Ag6W3O8(TeO3)4 (C2/c) / ML-r2SCAN / hole effective mass: 10.4 m_e
Sr4PbS5 (I4) / ML-r²SCAN+rVV10 / hole effective mass: 0.89 m_e
LaScWO6 (P-31c) / ML-r2SCAN / hole effective mass: 2.73 m_e
Ba4Na3B3H36C8 (Immm) / ML-r2SCAN / hole effective mass: 4.3 m_e
C13Na13S3O6 (P-1) / ML-r²SCAN+rVV10 / hole effective mass: 5.8 m_e
Be2H2Se (I-42d), carriers: holes / ML-HSE06 with spin-orbit coupling where it matters, averaged at 300 K, over all directions / avg. mh* at the HSE06 level: 0.86 m_e
Na2CdFe2B2O7 (C2/m) / ML-r2SCAN / hole effective mass: 12.1 m_e
manganese tetrafluoride (I4_1md) / ML-r²SCAN+U / hole effective mass: 10.9 m_e
Cs2Zn2Ni3Se4S2 (Fmmm) / ML-r²SCAN+rVV10 / hole effective mass: 2.03 m_e
Ge12As8Se21O3 (P1) / ML-r2SCAN / hole effective mass: 1.30 m_e
SrI2·2H2O (C2/c) / ML-r2SCAN / hole effective mass: 1.34 m_e
SrY2S4 (Pnma) / ML-r2SCAN / hole effective mass: 0.97 m_e
Sm4Si2O7S3 (I4_1/amd) / ML-r²SCAN+U / hole effective mass: 2.79 m_e
LiSrPO4 (P1) / ML-r2SCAN / hole effective mass: 7.1 m_e
TlHfPSe5 (P-1) / ML-r²SCAN+rVV10 / hole effective mass: 1.33 m_e
Bi2CoCrO6 (R3) / ML-r²SCAN+U / hole effective mass: 3.22 m_e
LiGdOS (Pnna) / ML-r²SCAN+rVV10 / hole effective mass: 1.31 m_e
NaBaNbO4 (Cmcm) / ML-r²SCAN+rVV10, averaged at 300 K / ⟨mh*⟩: 2.80 m_e
C4H10BrNO (P2_1/c) / ML-r²SCAN+rVV10 / hole effective mass: 7.7 m_e
C17H19BrO2 (P21) / ML-r²SCAN+rVV10 / hole effective mass: 10.7 m_e
Cs11InI2Br12 (P-1) / ML-r²SCAN+rVV10 / hole effective mass: 12.4 m_e
TiFe4Si3 (P4/mmm) / ML-r2SCAN / hole effective mass: 0.54 m_e
Mn6OCl11 (C2) / ML-r²SCAN+U / hole effective mass: 6.0 m_e
Nb2Pd3S8 (Pbam) / ML-r2SCAN / hole effective mass: 1.54 m_e
Ca3La3Mg2Te9Au (R3m) / ML-r²SCAN+rVV10 / hole effective mass: 0.89 m_e
Cs3Tc2BiClF19 (P-1) / ML-r2SCAN / hole effective mass: 29.4 m_e
ordered In0.4Al0.6N (P6_3/mmc) / ML-r2SCAN / hole effective mass: 1.54 m_e
Ba4Ca2V3F18 (P-31m) / ML-r²SCAN+U / hole effective mass: 39 m_e
Na2SrCd5SiO9 (P2_1/c) / ML-r2SCAN / hole effective mass: 2.85 m_e
SrInS3 (Pnma) / ML-r²SCAN+rVV10 / hole effective mass: 2.08 m_e
SbClOF8 (Pna21) / ML-r²SCAN+rVV10 / hole effective mass: 32.3 m_e
RbDy(SeO4)2 (Pnna) / ML-r2SCAN / hole effective mass: 7.2 m_e